ML estimates for known or invented materials.

Calculations on RbKMnF6 [F-43m] (at 300 K) with ML-r2SCAN+U yield an isotopically pure lattice thermal conductivity of 0.80 W m-1 K-1. Calculations on amorphous Ge32Ga19Se49 with ML-r2SCAN with HSE06's shift (remark: a learned potential made the glass; this method failed a lab check) yield an estimated Tauc optical gap of 0.92 eV. Calculations on Te-site O (O$_\text{Te}$) in CdTe (cadmium telluride) [P6$_4$22, No. 181] (in the growth environment that most promotes this defect) with ML-r2SCAN+rVV10 with HSE06 band edges (remark: further charges may be stable) yield a formation energy for E$_F$ in the middle of the band gap of 1.43 eV. Calculations on Cu$_2$YLuO$_4$ [P$\bar{3}$m1, No. 164] with ML-HSE06 yield a high-frequency relative permittivity of 4.12. With ML-PBEsol+U, we obtain for LaZn3Cr2Ga3O12 [C2/c] a static dielectric constant κ of 14.8. With ML-HSE06, we obtain for Zn$_3$Ge$_2$Te$_5$ [R3m, No. 160] a high-frequency relative permittivity of 12.8. Calculations on HfSr$_4$N$_4$ [Cmcm, No. 63] with ML-r2SCAN, averaged at 300 K, over all directions yield an average effective mass of holes of 1.96 m₀. With ML-r2SCAN+rVV10 with HSE06 band edges, we obtain for ScPt$_3$(100)/hexagonal BN(0001) (remark: this method failed a lab check) an n-type barrier height of 2.89 eV. With ML-r²SCAN, we obtain for paired Al-on-Mg and Mg-on-Al antisites in AlMg$_2$AgS$_4$ [I$\bar{4}$2m, No. 121] (charge: 0) a site-exchange energy for two neighboring atoms of 0.53 eV. With ML-r2SCAN+rVV10, we obtain for amorphous Si$_{0.34}$Al$_{0.3}$Y$_{0.26}$Ge$_{0.1}$O$_{1.72}$ (remark: a learned potential made the glass) a ρ of 3.57 g/cc. With ML-r²SCAN, we obtain for the BeMgTe$_2$(110) surface [Pmc2$_1$, No. 26] an ionization energy of 5.81 eV. With ML-HSE06, we obtain for Ti$_2$Al$_6$Mg$_6$BaO$_{20}$ [R$\bar{3}$, No. 148] a high-frequency relative permittivity of 3.30. Calculations on a neutral Ni vacancy in MgNiAl4 [Cmcm] (Ni-rich) with ML-r²SCAN yield an E$_{form}$ of 2.08 eV. With ML-HSE06, we obtain for (BiO2)2(N2O4)(OH)2·2H2O [P-1] a high-frequency relative permittivity of 3.16. Calculations on Ac2AlZn4InSe10 [R3m] with ML-optB86b-vdW yield a heat of formation of -1.03 eV per atom. With ML-r2SCAN+rVV10 with HSE06 band edges, we obtain for the NdBO$_3$(011)/Mg$_2$Sn(111) interface (remark: 4f levels left out) a valence-band offset (NdBO$_3$ minus Mg$_2$Sn) of -4.86 eV. With ML-r2SCAN+rVV10 with HSE06 band edges, we obtain for monolayer PtTe2 on Pd(111) (remark: this method failed a lab check) an n-type barrier height of 1.03 eV. With ML-r2SCAN+rVV10, we obtain for monolayer h-BN on TiC(100) an energy per unit area to separate the interface into unrelaxed slabs of 0.40 J/m^2. With ML-r2SCAN+rVV10, we obtain for monolayer ZrSe2 on W(100) an energy per unit area to separate the interface into unrelaxed slabs of 2.36 J/m^2. Calculations on crystalline MoSn in contact with a-HfSiO$_4$ with ML-r²SCAN (remark: a learned potential made the glass) yield a work per unit area to separate the interface without relaxation of 0.38 J/m^2. With ML-r²SCAN, we obtain for TiNi/Si(001), with segregated F an interfacial energy γ of -0.78 J/m^2. With ML-r²SCAN, we obtain for paired In-on-Nd and Nd-on-In antisites in InAlNd$_2$O$_6$ [P2, No. 3] (charge: 0) a site-exchange energy for two neighboring atoms of 1.80 eV. Calculations on Nd2TeO6 [P212121] with ML-r²SCAN yield an effective mass (holes) of 12.3 m₀. With ML-PBEsol, we obtain for Ag12Zn3In [P4/mmm] a shear modulus μ of 27.7 GPa. With ML-r²SCAN, we obtain for a neutral N vacancy in Ni21B6N20 [Pm] (N-rich) an E$_{form}$ of 0.18 eV. Calculations on amorphous As93La7 oxynitride with 12% N with ML-HSE06 (remark: a learned potential made the glass) yield an estimated electronic band gap taking tail states into account of 3.74 eV. With ML-r2SCAN+rVV10, we obtain for GaC$_3$H$_7$S$_2$ [P$\bar{1}$, No. 2] a bulk modulus B$_0$ of 11.8 GPa. With ML-r2SCAN+rVV10 with HSE06 band edges, we obtain for Fddd RuGa2(111) on Ama2 Sr2GeSe4(100) a valence-band offset (RuGa$_2$ minus Sr$_2$GeSe$_4$) of 2.30 eV. Calculations on TaAlRb$_2$S$_4$ [Fddd, No. 70] (300 K) with ML-r2SCAN+rVV10 yield an isotopically pure lattice thermal conductivity of 0.92 W m-1 K-1. With ML-r2SCAN+rVV10, we obtain for monolayer MoTe2 on Al(100) an energy per unit area to separate the interface into unrelaxed slabs of 0.41 J/m^2. With ML-r²SCAN, we obtain for AuRhV$_5$Sc$_4$Ba$_5$ [R3m, No. 160] a plasma frequency ω$_p$ of 1.56 eV. With ML-HSE06 + SOC, we obtain for the junction between AlSb$_{0.75}$As$_{0.25}$ and GaAs, (001) orientation, at the in-plane lattice constant of InP$_{0.8125}$Sb$_{0.1875}$ (remark: this method failed a lab check) a valence-band offset (AlAs$_{0.25}$Sb$_{0.75}$ minus GaAs) of -0.16 eV.